Estimates for ideal, clean interfaces

Formula & Method & Remark & Work of separation [J/m²] \\
\hline
ε-TaN-type TaN(11−20)/Li(110) interface & ML-estimated r²SCAN+rVV10 & this method has passed no lab check, and failed one on pairs that react & 2.15 \\
NdHg(110)/Sr2Si(100) junction & ML-estimated r²SCAN+rVV10 & this method failed a lab check: work of separation & 1.05 \\